The (211) surface plane of ErNi₂Si₂ (space group I4/mmm) was studied in ML-DFT (r2SCAN), where its surface energy equals 1.80 J/m^2. The (10-12) surface of Sc3InO6 (space group P-31m) was studied in ML-DFT (r2SCAN), where its surface energy equals 1.30 J/m^2.